Neural-network predictions for real and hypothetical materials

Crystal, Symmetry, System, Theory, Remark, Result
Sr2SiO4, P21/c, "F on O's site, in the growth that favours it most", ML-r2SCAN with HSE06 band edges, further charges may be stable, formation energy with Fermi level in mid gap 0.24 eV
"Fd-3m LiZn(111) on P-3m1 MgI2(0001), fit 2", -, -, ML-r2SCAN+rVV10 with HSE06 band edges, this method failed a lab check, electron barrier 0.21 eV
barium copper zinc oxide (Ba9Cu2Zn4O14), C2/m, "(10-1) facet, from the bulk band edges", ML-DFT-HSE06, -, ionization energy 3.83 eV
Hg0.5Zn0.5S0.375Se0.625/In0.25Al0.75As0.875P0.125 on GaAs(001), -, -, ML-HSE06 with spin–orbit coupling, this method failed a lab check, electron barrier from the first layer into the second 1.08 eV
RbTmZrSe4, P-1, -, ML-DFT-r2SCAN, -, static permittivity 15.3
potassium sodium calcium chloride (K2NaCaCl5), Cmc2_1, -, ML-DFT-HSE06, -, predicted band gap 6.42 eV
NaSbO3/LaAl0.5Sc0.5O3 on SrTiO3(001), -, -, an ML model of a dielectric-dependent hybrid with spin–orbit coupling, this method failed a lab check, hole barrier from the first layer into the second -0.77 eV
MgO-doped SiO2 glass (16 mol% MgO), -, -, an ML model of a learned potential, -, density 2.27 g/cm³
"ZrIr3 in contact with Si (110), with Er segregated at the interface", -, -, ML-r2SCAN with HSE06 band edges, this method failed a lab check; 4f levels left out, electron barrier 0.50 eV
PrTiN2, Pmmn, -, ML-DFT-r2SCAN, -, phonon-limited resistivity at 300 K 45.4 μΩ cm
NaReSiO6, P2_1/c, -, ML-DFT-r2SCAN, -, predicted band gap 3.72 eV
Cu3Zn13, Amm2, "neutral Cu vacancy, Cu-rich", ML-DFT-r2SCAN, -, defect formation energy 0.27 eV